Surrogate-model predictions

1. BaO(100) grown on PtF<sub>4</sub>(010): surrogate r2SCAN+rVV10 W<sub>sep</sub> 1.45 J/m2
2. GdNbO<sub>4</sub>(22-1) grown on FeSi<sub>2</sub>(010): surrogate r2SCAN+rVV10 W<sub>sep</sub> 1.06 J/m2
3. TaSi<sub>2</sub>(10-10) grown on BeS(110): surrogate r2SCAN+rVV10 (remark: this method failed a lab check: work of separation) W<sub>sep</sub> 1.28 J/m2
4. PtSb(10-10) grown on Ti<sub>2</sub>InN(0001): surrogate r2SCAN+rVV10 W<sub>sep</sub> 3.5 J/m2
5. Ti(10-10) grown on AlNbO<sub>4</sub>(001): surrogate r2SCAN+rVV10 (remark: this method failed a lab check: work of separation) W<sub>sep</sub> 1.96 J/m2
6. TiN(100) grown on PrOI(001): surrogate r2SCAN+rVV10 (remark: this method failed a lab check: work of separation) W<sub>sep</sub> 0.38 J/m2
7. LuIr<sub>2</sub>(111) grown on In(101): surrogate r2SCAN+rVV10 W<sub>sep</sub> 2.5 J/m2
8. F-43m AlAs(110) on P-3m1 CaMg2Bi2(0001): surrogate r2SCAN+rVV10 W<sub>sep</sub> 0.82 J/m2
9. V<sub>5</sub>Si<sub>3</sub>(110) grown on SnO<sub>2</sub>(110): surrogate r2SCAN+rVV10 (remark: this method failed a lab check: work of separation) W<sub>sep</sub> 2.89 J/m2
10. P-3m1 Ag2F(01-11) on Fm-3m TaN(100): surrogate r2SCAN+rVV10 W<sub>sep</sub> 2.3 J/m2
11. BaPd(010) grown on YPt<sub>2</sub>(110): surrogate r2SCAN+rVV10 W<sub>sep</sub> 1.94 J/m2
12. TaRu(101) grown on HfRu(100): surrogate r2SCAN+rVV10 W<sub>sep</sub> 5.14 J/m2
13. CuRhO<sub>2</sub>(10-11) grown on CuSbS<sub>2</sub>(001): surrogate r2SCAN+rVV10 W<sub>sep</sub> 1.24 J/m2
14. BaZrO<sub>3</sub>(100) grown on KNbO<sub>3</sub>(100): surrogate r2SCAN+rVV10 W<sub>sep</sub> 1.04 J/m2
15. LaInO<sub>3</sub>(110) grown on Nb<sub>2</sub>O<sub>5</sub>(100): surrogate r2SCAN+rVV10 W<sub>sep</sub> 1.63 J/m2
16. P63/mcm Nb5N6(0001) on P-3m1 Pr2O2S(0001): surrogate r2SCAN+rVV10 (remark: this method failed a lab check: work of separation) W<sub>sep</sub> 1.45 J/m2